compound  method  remark  Young's modulus [GPa]
amorphous Nb93Au7 oxide  ML-r²SCAN+rVV10  a learned potential made the glass  63
a-Hf0.62Nb0.19Y0.1La0.09O2  ML-r²SCAN+rVV10  a learned potential made the glass  125
a-Al0.45Zr0.32Hf0.23O1.775  ML-r²SCAN+rVV10  a learned potential made the glass  148
a-Si0.62In0.38O1.81  ML-r²SCAN+rVV10  a learned potential made the glass  75
amorphous As33Ta21S39Te7  ML-r²SCAN+rVV10  a learned potential made the glass  34.4
a-La0.41Zr0.29Hf0.23Mg0.07O1.725  ML-r²SCAN+rVV10  a learned potential made the glass  108
a-Ti0.32Hf0.31B0.2Sc0.17O1.815  ML-r²SCAN+rVV10  a learned potential made the glass  119
a-Al3C43H10Zn44 (2.226 g/cm3)  ML-r²SCAN+rVV10  a learned potential made the glass  134
amorphous Al73Si18Lu9 oxide  ML-r²SCAN+rVV10  a learned potential made the glass  130
a-In17Se83  ML-r²SCAN+rVV10  a learned potential made the glass  19.1
a-Ti0.42Si0.32Al0.16Zn0.1O1.82  ML-r²SCAN+rVV10  a learned potential made the glass  93
amorphous La56Zr33Ta11 oxide  ML-r²SCAN+rVV10  a learned potential made the glass  97
amorphous W54B29Ta17  ML-DFT (r2SCAN)  a learned potential made the glass; the modulus is about 15% above a fully relaxed glass's  275
amorphous Hf16Mo66Ni18 alloy  ML-DFT (r2SCAN)  a learned potential made the glass; the modulus is about 15% above a fully relaxed glass's  143
a-Al0.56Ti0.29Hf0.15O1.72  ML-r²SCAN+rVV10  a learned potential made the glass  149
amorphous Co55B25Ba20 oxynitride with 21% N  ML-r²SCAN+rVV10  a learned potential made the glass  57